ML-r²SCAN predicts that HfZrSi (Fmmm) has a daylight through a 10 nm film of 25 %.

ML-r²SCAN gives IrPtAl2 (P4/mmm) an interband ε2 (2 eV) of 10.